# ML estimates for real and hypothetical materials (not simulated directly)

tetragonal La2GaIr3Ge4 (P-4m2) by ML-r²SCAN → elastic modulus c12 96 GPa
rhombohedral NbBi3(PO4)6 (R3) by ML-r²SCAN → elastic modulus c12 16 GPa
orthorhombic TiMo2Si6 (C222) by ML-r²SCAN → elastic modulus c12 81 GPa
rhombohedral YCuAl4Ge2 (R-3m) by ML-r²SCAN → elastic modulus c12 55 GPa
triclinic Ti3TeO8 (P1) by ML-r²SCAN → elastic modulus c12 20 GPa
orthorhombic La2Mg2InAl (Imma) by ML-r²SCAN → elastic modulus c12 26 GPa
rhombohedral Ba4Hf7Ti7O32 (R-3) by ML-r²SCAN → elastic modulus c12 110 GPa
LaMnGa (P-62m) by ML-r²SCAN → elastic modulus c12 32 GPa
rhombohedral Hf2Co6Ni2GeSe4N4 (R3m) by ML-r²SCAN → elastic modulus c12 80 GPa
rhombohedral Mg4PtMn2 (R-3m) by ML-r²SCAN → elastic modulus c12 42 GPa
monoclinic Nb3Pd4Al2 (C2/m) by ML-r²SCAN → elastic modulus c12 161 GPa
tetragonal BaY4Sb5 (P4/mmm) by ML-r²SCAN → elastic modulus c12 35 GPa
triclinic C21H15BrN2S (P-1) by ML-r2SCAN+rVV10 → elastic modulus c12 8 GPa
monoclinic Fe7P3 (C2/m) by ML-r²SCAN → elastic modulus c12 135 GPa
ZrCoRuB2 (I-4m2) by ML-r²SCAN → elastic modulus c12 194 GPa
hexagonal Sb2MgSn (P63/mmc) by ML-r²SCAN → elastic modulus c12 39 GPa